Machine-learning estimates, not calculations

| Compound | Symmetry | System | Method | Remark | Result |
|---|---|---|---|---|---|
| zinc-blende GaP | F-43m | complex of substitutional Sn on the Ga sublattice and Te on the P site | estimated HSE06 | shallow levels aren't counted | +2/0 level, VBM-referenced 2.06 eV |
| 4H-SiC | - | As on C's site next to interstitial Ni | ML-predicted HSE06 | shallow levels aren't counted | transition level for +2/+1 relative to the VBM 0.58 eV |
| hexagonal La2O3 | - | Hf on La's site next to interstitial Li | ML-predicted HSE06 | shallow levels aren't counted | location of ε(+2/0) above the valence band edge 4.78 eV |
| polar orthorhombic HfO2 | Pca21 | interstitial Cu next to interstitial H | ML-estimated HSE06 | shallow levels aren't counted | ε(+2/0) − E_V 3.77 eV |
| cubic Y2O3 | Ia-3 | C on O's site next to interstitial Cl | ML-predicted HSE06 | shallow levels aren't counted | transition level for -1/-3 relative to the VBM 4.26 eV |
| beta-Ga2O3 | C2/m | substitutional fluorine on the oxygen sublattice paired with manganese replacing a gallium atom | ML-estimated HSE06 | shallow levels aren't counted | thermodynamic charge transition level (+2/+1) from the valence band 1.17 eV |
| zinc-blende SiGe | - | complex of substitutional oxygen on the germanium sublattice and phosphorus substituting for silicon, an ordered alloy | surrogate HSE06 | shallow levels aren't counted | ε(+1/0) referenced to the valence band edge 0.77 eV |
| rutile SnO2 | - | Mn interstitial immediately neighbouring the C-on-O substitution | ML-predicted HSE06 | shallow levels aren't counted | +8/+5 level, VBM-referenced 0.65 eV |
| tetragonal SrTiO3 | - | As on Ti's site next to interstitial N | ML-predicted HSE06 | shallow levels aren't counted | +3/+2 charge-state transition energy above the VBM 1.41 eV |
| α-quartz SiO2 | - | P_Si substitution paired with S in place of one O atom | ML-estimated HSE06 | shallow levels aren't counted | location of ε(+2/+1) above the valence band edge 0.02 eV |
| Hf0.5Zr0.5O2 in hafnia's polar orthorhombic form, with Hf and Zr in alternate (001) planes | - | substitutional Na on the Zr sublattice paired with a C atom at an interstitial site | surrogate HSE06 | shallow levels aren't counted | ε(+3/+1) above the valence band maximum 0.8 eV |
| In0.5Ga0.5As, with In and Ga in alternate (001) planes (the real alloy is mostly random) | - | Li on the In sublattice next to N at an interstitial site | ML-HSE06 | shallow levels aren't counted | position of the +1/0 level above the VBM 0.05 eV |
| rock-salt MgO | - | nearest-neighbour configuration of one Sr atom in place of a host Mg atom and the Re-on-Mg substitution | surrogate HSE06 | shallow levels aren't counted | 0/-1 level relative to the VBM 5.84 eV |
| monoclinic ZrO2 | P21/c | Sr_Zr-Cu_i pair | ML-predicted HSE06 | shallow levels aren't counted | +1/0 thermodynamic level (from VBM) 0.97 eV |
| rutile (TiO2) | - | Te_O-H_i complex | surrogate HSE06 | shallow levels aren't counted | ε(+5/+3) referenced to the valence band edge 0.99 eV |
| orthorhombic Si2N2O | - | Ga_N-Hf_Si pair | estimated HSE06 | shallow levels aren't counted | +1/0 level relative to the VBM 2.34 eV |
| bulk 2H-MoS2 | - | Al_Mo-Mg_Mo complex | ML-estimated HSE06 | shallow levels aren't counted | energy of the -1/-2 transition above the valence band top 0.5 eV |
| wurtzite AlN | P63mc | complex of substitutional Ga on the Al sublattice and a Fe atom at an interstitial site | ML-HSE06 | shallow levels aren't counted | ε(+2/+1) − E_V 1.21 eV |
| zincite (ZnO) | - | Ni_i interstitial next to an extra, interstitial O atom | ML-estimated HSE06 | shallow levels aren't counted | thermodynamic charge transition level (+2/+1) from the valence band 0.89 eV |
| α-Al2O3 | - | B on Al's site next to P on O's site | estimated HSE06 | shallow levels aren't counted | thermodynamic +3/+1 level above the valence band 2.51 eV |
| 2H-WS2 | - | 1NN complex of a vacancy left by a missing W atom with an extra Mn atom between lattice sites | estimated HSE06 | shallow levels aren't counted | transition level above valence band (0/-1) 0.34 eV |
| silicon | - | Cl_Si-Ge_Si pair | ML-estimated HSE06 | shallow levels aren't counted | thermodynamic +3/+2 level above the valence band 0.2 eV |
| zircon (ZrSiO4) | - | Re on Si's site next to interstitial Fe | ML-estimated HSE06 | shallow levels aren't counted | transition level above valence band (+3/+2) 2.54 eV |
| zinc-blende GaSb | F-43m | nearest-neighbor pair of a P_Ga substitution and a F_Sb substitution | ML-estimated HSE06 | shallow levels aren't counted | E(+2/0) − E_VBM 0.22 eV |